# Values estimated by a neural network for materials that may not exist (not simulated directly)

* YCuMgSe3 (Cmcm), Ni on Mg's site: ML-HSE06 hybrid DFT (remark: further charges may be stable) transition level above valence band (0/-1) 0.98 eV
* YNa3P2O8 (P-3m1), (0001) face: ML-r2SCAN meta-GGA ionization potential 5.82 eV
* Be(0001) on LaScO3(100) (orthorhombic perovskite structure): ML-r2SCAN+rVV10 with HSE06 band edges electron barrier 2.04 eV
* In7Sb2Pt9Au18 (C2/m): ML-r2SCAN meta-GGA bulk modulus 140 GPa
* non-crystalline Bi0.72Ba0.19Zr0.05Si0.04O1.45: ML-r2SCAN+rVV10 (remark: a learned potential made the glass) Young's modulus 38.3 GPa
* non-crystalline Si0.18As0.68S0.14: ML-r2SCAN meta-GGA (remark: a learned potential made the glass) static dielectric constant 11.6
* W3Ag2Ge (P21/m): ML-r2SCAN meta-GGA estimated band gap 0.00 eV
* Al2ScN3 (Cm), N antisite on the Sc site (N_Sc): ML-r2SCAN with HSE06 band edges (remark: further charges may be stable) transition level above valence band (+1/0) 1.99 eV
* amorphous Sc1O1.09N0.27 on monolayer MoS2: ML-r2SCAN with hybrid band edges (remark: a learned potential made the glass; this method failed a lab check) electron barrier 2.48 eV
* AuGa3V2BeO12 (Cc): ML-r2SCAN meta-GGA static dielectric constant 9.4
* tin triphosphide on top of zinc oxide (0001): ML-r2SCAN with HSE06 band edges (remark: this method failed a lab check) electron barrier -0.32 eV
* USc6N8 (Fm-3m), (111) face: ML-r2SCAN+rVV10 surface energy 2.34 J/m²
* P3121 AlPO4(10-10) on I4/mmm OsAl2(110): ML-r2SCAN+rVV10 with HSE06 band edges valence offset (film less substrate) -5.86 eV
* yttrium phosphate (100)/iridium(001) interface: ML-r2SCAN+rVV10 with HSE06 band edges electron barrier 4.26 eV
* NbAlO4 (Cmmm): ML-r2SCAN meta-GGA (remark: without LO-TO splitting) highest zone-center phonon frequency 847 cm⁻¹
* Co14FeY (Imma): ML-r2SCAN meta-GGA plasma frequency 4.02 eV
* VK3O2Se2 (P213): ML-r2SCAN meta-GGA hole mass 9.2 m_e
* stack of two CuTe2 monolayers: ML-r2SCAN+rVV10 (remark: this method failed a lab check) work of separation 0.491 J/m²
* Na2CeGaSe4 (Fd-3m): ML-r2SCAN+rVV10 mean electron effective mass 0.35 electron masses
* Na0.5Ag0.5NbO3/YGa0.25Lu0.75O3, pseudomorphic on AgNb0.75Sb0.25O3(001): an ML model of a dielectric-dependent hybrid + SOC (remark: this method failed a lab check) hole barrier from the first layer into the second 0.22 eV
* Sn2Co3Te (P21/c), (100) face: ML-r2SCAN+rVV10 work function 4.54 eV
* FeBr (P21/m), (100) face: ML-r2SCAN meta-GGA work function 4.59 eV
* MnEuSrO4 (I4mm), Sr and Eu on each other's sites, charge: 0: ML-r2SCAN+U energy to exchange two nearby atoms 0.90 eV
* fcc platinum(111) on orthorhombic magnesium dititanate (001): ML-r2SCAN+rVV10 with HSE06 band edges (remark: this method failed a lab check) electron barrier 1.81 eV
* Bi2CaO4 (C2/m), O vacancy (V_O), Δμ at the growth limit of lowest defect ΔH_f: ML-r2SCAN+rVV10 with HSE06 band edges (remark: further charges may be stable) formation energy with Fermi level in mid gap 0.16 eV
* crystalline cobalt deposited on amorphous hafnium oxide, with 4.5 interfacial O atoms per nm²: ML-r2SCAN meta-GGA (remark: a learned potential made the glass) unrelaxed work of separation 2.30 J/m²
* a-Al0.37Zr0.36Ge0.27O1.81: ML-r2SCAN meta-GGA (remark: a learned potential made the glass) static dielectric constant 13.0
* amorphous Te77Al23 oxynitride with 49% N: ML-r2SCAN meta-GGA (remark: a learned potential made the glass) static dielectric constant 18.4
* Si/Al0.1875Ga0.8125As0.75P0.25 on Si(001): ML-HSE06 + SOC (remark: this method failed a lab check) hole barrier from the first layer into the second -0.29 eV
* rhombohedral KDyS2(10-14) on hexagonal boron nitride (0001): ML-r2SCAN+rVV10 with HSE06 band edges (remark: 4f levels left out) valence offset (film less substrate) 1.49 eV
* Gd2Mg (I4/mmm), (101) surface: ML-RPBE adsorption energy of OH by RPBE -2.15 eV
* crystalline Ta3V on amorphous ZrO2: ML-r2SCAN meta-GGA (remark: a learned potential made the glass; this method failed a lab check) effective work function 3.68 eV